Sc4Ti4Zn2CO3 (No. 59) / ML-r²SCAN / predicted E_gap: 0.0 eV
Au3LiBi5 intermetallic (No. 157), (0001) face / ML-r²SCAN / *CO adsorption energy ΔE from r2SCAN: -0.3 eV